Estimates, from a fitted model

For each compound: ML-estimated heat of formation [eV/atom]; ML-estimated melting point [K]; ML-estimated thermal expansion coefficient [10⁻⁶/K]; ML-estimated isotropic shear modulus [GPa]; ML-estimated Young modulus [gigapascals]
AgGa$_5$Te$_8$: -0.42, 1077, 9.8, 18.7, 47
PrSmO$_3$: -3.76, 2430, 10.1, 63, 160
F₆RuSr: -2.81, 927, 17.3, 24.3, 63
Rb$_3$NbHgF$_{10}$: -2.90, 779, 24.3, 11.0, 29
SrAlI$_5$: -1.30, 656, 29.0, 6.3, 16
Rb4Fe3Cl10: -1.73, 812, 27.1, 10.6, 27
CuI$_2$: -0.23, 649, 23.0, 8.8, 23
Te$_7$Pt$_{20}$: -0.13, 1308, 9.7, 32.0, 90
Ag$_7$SbSe$_6$: -0.17, 931, 19.3, 11.7, 31
CsInCl$_4$: -1.73, 696, 31.0, 5.6, 14
Hf4Ca2O: -0.91, 1696, 12.1, 47.2, 120
TaSb: -0.24, 2035, 7.6, 74, 190
Pd$_7$In: -0.24, 1630, 12.4, 48.5, 140
LaP2Cl9: -1.42, 447, 27.4, 6.5, 17
GdSbO$_4$: -2.66, 2047, 6.9, 64, 160
SeF4: -1.68, 250, 35.9, 7.0, 18
Cs2LiNdAl2O6: -2.97, 1650, 14.4, 38.0, 100
PrSi5: -0.24, 1284, 8.0, 48.8, 120
PbS$_2$: -0.36, 1021, 15.9, 24.9, 63
SiInPt: -0.52, 1283, 10.7, 42.0, 120
SIn2: -0.41, 769, 20.2, 17.8, 45
LiC$_3$ [I4$_1$/a]: 0.09, 1109, 24.1, 36.2, 90
Br$_6$PdTe$_2$: -0.38, 526, 28.4, 7.3, 19
NiCS$_3$: -0.22, 986, 15.4, 24.0, 61